# Properties predicted by machine learning

formula & symmetry & case & functional & E_vac − E_VBM [eV] \\
\hline
Pb2Mn3O8 & C2/m & (110) surface plane, from the bulk band edges & ML-HSE06 & 5.53 \\
RuGaTe & P2_1/c & (11-1) surface plane, from the bulk band edges & ML-r2SCAN & 4.72 \\
In2Fe3Ge2P3O19 & P2_1 & (100) surface plane, from the bulk band edges & ML-HSE06 & 8.91 \\
Y6WO12 & R-3 & (11-20) surface plane, from the bulk band edges & ML-HSE06 & 5.00 \\
La2Nb3O8 & P-1 & (001) surface plane, from the bulk band edges & ML-HSE06 & 2.90 \\
ThTi7V7N7O44 & P-1 & (001) surface, from the bulk band edges & ML-r2SCAN & 6.70 \\
CsUO2(PoO3)Cl & P2_1/c & (011) surface plane, from the bulk band edges & ML-r2SCAN & 6.80 \\
MnV4O5 & Cmcm & (110) surface plane, from the bulk band edges & ML-r2SCAN+U & 3.29 \\
BaGa2As2 & P21/c & (010) surface, from the bulk band edges & ML-r2SCAN+rVV10 & 3.98 \\
YZr4H2N5O7 & I-42d & (110) surface plane, from the bulk band edges & ML-r2SCAN+rVV10 & 5.45 \\
Ca2Mg3O8 & P-1 & (010) surface plane, from the bulk band edges & ML-r2SCAN+U & 5.05 \\
Sb2Se2S & P63mc & (10-10) surface, from the bulk band edges & ML-HSE06 & 5.17 \\
NpTeO6 & R-3 & (10-17) surface plane, from the bulk band edges & ML-r2SCAN & 7.66 \\
ScCrN3 & R3c & (11-20) surface plane, from the bulk band edges & ML-HSE06 & 6.22 \\
Sr2ZnMoO6 & P2_1/c & (011) surface plane, from the bulk band edges & ML-r2SCAN+U & 5.29 \\
Ba3Al2UO9 & P-3m1 & (10-11) surface plane, from the bulk band edges & ML-HSE06 & 5.81 \\